Surrogate-model predictions for real and hypothetical materials:

We ran ML-r2SCAN on YGaSn (P4/nmm, no. 129) and found that its daylight through a 10 nm film is 21.1 %.